Estimates for ideal, clean interfaces

Within ML-r²SCAN+rVV10, YAg (100) deposited on Pt₃Ge₂ (100) is found to have an interface separation energy of 4.81 J/m^2.
R-3 Mo3Te4(10-11) on P-3m1 Li2CeN2(0001) was studied in ML-r²SCAN+rVV10 (remark: this method failed a lab check: work of separation), where its interface separation energy equals 0.76 J/m^2.
Na₄OI₂ (001) deposited on KCl (100) was studied in ML-r²SCAN+rVV10, where its interface separation energy equals 0.29 J/m^2.
Within ML-r²SCAN+rVV10, Er (0001) deposited on δ-NbN (100) is found to have an interface separation energy of 3 J/m^2.
VIr₃ (111) deposited on PtTe₂ (0001) was studied in ML-r²SCAN+rVV10, where its interface separation energy equals 1.95 J/m^2.
Pm-3m NbO(110) on P4/nmm BaZrN2(001) was studied in ML-r²SCAN+rVV10 (remark: this method failed a lab check: work of separation), where its interface separation energy equals 1.53 J/m^2.
Pm-3m LaCd(100) on P4/mbm V3B2(201) was studied in ML-r²SCAN+rVV10, where its interface separation energy equals 2.74 J/m^2.
Pb₃O₄ (100) deposited on SrTe (100) was studied in ML-r²SCAN+rVV10, where its interface separation energy equals 0.7 J/m^2.
CuAlSe₂ (101) deposited on RbDyO₂ (101̄4) was studied in ML-r²SCAN+rVV10, where its interface separation energy equals 0.69 J/m^2.
RuP₂ (101) deposited on AgAlO₂ (101̄0) was studied in ML-r²SCAN+rVV10, where its interface separation energy equals 1.29 J/m^2.
Within ML-r²SCAN+rVV10, PtAl (100) deposited on ScNbO₄ (010) (remark: this method failed a lab check: work of separation) is found to have an interface separation energy of 1.39 J/m^2.
Within ML-r²SCAN+rVV10, Cu₂ZnSnSe₄ (100) deposited on cubic PbTiO₃ (110) is found to have an interface separation energy of 0.61 J/m^2.
Within ML-r²SCAN+rVV10, TiIr₃ (100) deposited on PaAs₂ (001) is found to have an interface separation energy of 4.57 J/m^2.
Ca₃VN₃ (010) deposited on CuCrO₂ (112̄0) was studied in ML-r²SCAN+rVV10, where its interface separation energy equals 1.89 J/m^2.
InGaN₂ (110) [wurtzite (10-10)] deposited on SrMoO₄ (112) was studied in ML-r²SCAN+rVV10, where its interface separation energy equals 0.78 J/m^2.
NiTe₂ (0001) deposited on YOF (0001) was studied in ML-r²SCAN+rVV10 (remark: this method failed a lab check: work of separation), where its interface separation energy equals 0.34 J/m^2.